ML-r²SCAN+U predicts that In4RaO9 (P4/n) (for T = 300 K) has a frequency below which phonons contribute 50% of κL of 42.6 cm⁻¹. ML-r²SCAN+rVV10 predicts that In4Bi2S9 (P21/m) (for T = 300 K) has a frequency below which phonons contribute 50% of κL of 34.5 cm⁻¹.